These calculated values have been blurred a little, so none is exact

Q: What does approximate HSE06 give for C on Al's site next to Zn on Al's site in alpha-Al2O3 in R-3c?
A: The transition level above valence band (+1/0) is 1.34 eV.